Approximate values from a learned model for known or invented materials (not calculations)

Task: estimate the ML-DFT (r2SCAN) result for Cu$_{2}$Sb on a CdZnTe$_{2}$(110) substrate.
Answer: interface energy 0.56 J/m²